Surrogate-model predictions

compound	space group	case	theory	result
rhombohedral LaAlO3	-	Br in interstitial configuration [+1]	surrogate r2SCAN	migration barrier 1.36 eV
SiC	F-43m	H migration by the vacancy mechanism, 3C, on C's site, paired with a vacancy of C, charge +1	ML-HSE06	migration enthalpy 3.05 eV
HfO2	P21/c	vanadium migration by the interstitial mechanism, monoclinic, charge +5	ML-estimated hybrid DFT (HSE06)	migration barrier 2.17 eV
zinc-blende ZnSe	-	Sb on interstitial sites carrying total charge +3	ML-predicted r2SCAN	migration energy 1.34 eV
zinc-blende ZnTe	-	Ge on interstitial sites, q = 0	surrogate r2SCAN	migration energy 0.55 eV